amorphous Ba0.9Al0.1O1.05 gate dielectric on GaN by ML-r2SCAN with hybrid band edges (remark: a learned potential made the glass; this method failed a lab check) -> conduction-edge offset (Ba0.9Al0.1O1.05 relative to GaN) 0.92 eV
amorphous GaScO3 gate dielectric on Si by ML-r2SCAN with hybrid band edges (remark: a learned potential made the glass; this method failed a lab check) -> conduction-edge offset (GaScO3 relative to Si) 0.72 eV
amorphous Pr2O3 gate dielectric on InAlAs2 by ML-r2SCAN with hybrid band edges (remark: a learned potential made the glass; this method failed a lab check; 4f levels left out) -> conduction-edge offset (Pr2O3 relative to InAlAs2) 1.59 eV
amorphous Ti0.9Y0.1O1.95 gate dielectric on GaN by ML-r2SCAN with hybrid band edges (remark: a learned potential made the glass; this method failed a lab check) -> conduction-edge offset (Ti0.9Y0.1O1.95 relative to GaN) 0.66 eV
amorphous Hf0.8Si0.2O2 on InGaAs2 by ML-r2SCAN with hybrid band edges (remark: a learned potential made the glass; this method failed a lab check) -> conduction-edge offset (Hf0.8Si0.2O2 relative to InGaAs2) 3.19 eV
amorphous Al2Se3 gate dielectric on Ga2AsP by ML-r2SCAN with hybrid band edges (remark: a learned potential made the glass; this method failed a lab check) -> conduction-edge offset (Al2Se3 relative to Ga2AsP) 1.16 eV
amorphous Ho2Se3 on GaN by ML-r2SCAN with hybrid band edges (remark: a learned potential made the glass; this method failed a lab check; 4f levels left out) -> conduction-edge offset (Ho2Se3 relative to GaN) 0.91 eV
amorphous Hf0.6Ti0.4O1.22N0.52 on 4H-SiC by ML-r2SCAN with hybrid band edges (remark: a learned potential made the glass; this method failed a lab check) -> conduction-edge offset (Hf0.6Ti0.4O1.22N0.52 relative to 4H-SiC) -0.48 eV
amorphous Ga0.8Zr0.2O1.6 on GaN by ML-r2SCAN with hybrid band edges (remark: a learned potential made the glass; this method failed a lab check) -> conduction-edge offset (Ga0.8Zr0.2O1.6 relative to GaN) 0.73 eV
amorphous La0.9Zn0.1O1.45 gate dielectric on 4H-SiC by ML-r2SCAN with hybrid band edges (remark: a learned potential made the glass; this method failed a lab check) -> conduction-edge offset (La0.9Zn0.1O1.45 relative to 4H-SiC) 0.03 eV
amorphous Al0.5Si0.5O1.27N0.32 gate dielectric on GaN by ML-r2SCAN with hybrid band edges (remark: a learned potential made the glass; this method failed a lab check) -> conduction-edge offset (Al0.5Si0.5O1.27N0.32 relative to GaN) 3.13 eV
amorphous Sn0.8Ho0.2O1.63N0.18 gate dielectric on GaN by ML-r2SCAN with hybrid band edges (remark: a learned potential made the glass; this method failed a lab check; 4f levels left out) -> conduction-edge offset (Sn0.8Ho0.2O1.63N0.18 relative to GaN) -0.78 eV
amorphous P2O5 gate dielectric on InP by ML-r2SCAN with hybrid band edges (remark: a learned potential made the glass; this method failed a lab check) -> conduction-edge offset (P2O5 relative to InP) 4.77 eV
amorphous Zn2Y2O5 gate dielectric on GaN by ML-r2SCAN with hybrid band edges (remark: a learned potential made the glass; this method failed a lab check) -> conduction-edge offset (Zn2Y2O5 relative to GaN) 0.37 eV
amorphous Sc0.8Nb0.2O1.7 gate dielectric on 4H-SiC by ML-r2SCAN with hybrid band edges (remark: a learned potential made the glass; this method failed a lab check) -> conduction-edge offset (Sc0.8Nb0.2O1.7 relative to 4H-SiC) 0.11 eV
amorphous La0.7Sc0.3O1.5 gate dielectric on GaN by ML-r2SCAN with hybrid band edges (remark: a learned potential made the glass; this method failed a lab check) -> conduction-edge offset (La0.7Sc0.3O1.5 relative to GaN) 1.74 eV
amorphous Si0.9Ta0.1O1.25N0.53 gate dielectric on Ge by ML-r2SCAN with hybrid band edges, after melting in r2SCAN (remark: this method failed a lab check) -> conduction-edge offset (Si0.9Ta0.1O1.25N0.53 relative to Ge) 3.05 eV
amorphous Ta0.7La0.3O1.6N0.4 gate dielectric on GaN by ML-r2SCAN with hybrid band edges (remark: a learned potential made the glass; this method failed a lab check) -> conduction-edge offset (Ta0.7La0.3O1.6N0.4 relative to GaN) 1.07 eV
amorphous Al0.6Zr0.4O1.46N0.16 on Ge by ML-r2SCAN with hybrid band edges (remark: a learned potential made the glass; this method failed a lab check) -> conduction-edge offset (Al0.6Zr0.4O1.46N0.16 relative to Ge) 2.32 eV
amorphous La0.9Y0.1O1.5 on monolayer MoS2 by ML-r2SCAN with hybrid band edges (remark: a learned potential made the glass; this method failed a lab check) -> conduction-edge offset (La0.9Y0.1O1.5 relative to MoS2) 3.73 eV
amorphous Hf0.9Zr0.1O2 gate dielectric on Ga2AsP by ML-r2SCAN with hybrid band edges (remark: a learned potential made the glass; this method failed a lab check) -> conduction-edge offset (Hf0.9Zr0.1O2 relative to Ga2AsP) 1.61 eV
amorphous Zr0.9Nd0.1O1.95 on monolayer MoTe2 by ML-r2SCAN with hybrid band edges (remark: a learned potential made the glass; this method failed a lab check; 4f levels left out) -> conduction-edge offset (Zr0.9Nd0.1O1.95 relative to MoTe2) 1.55 eV
amorphous Al0.8Ge0.2O1.6 on 3C-SiC by ML-r2SCAN with hybrid band edges (remark: a learned potential made the glass; this method failed a lab check) -> conduction-edge offset (Al0.8Ge0.2O1.6 relative to 3C-SiC) 1.81 eV
amorphous Ti0.6Zn0.4O1.6 gate dielectric on WSe2 monolayer by ML-r2SCAN with hybrid band edges (remark: a learned potential made the glass; this method failed a lab check) -> conduction-edge offset (Ti0.6Zn0.4O1.6 relative to WSe2) 0.40 eV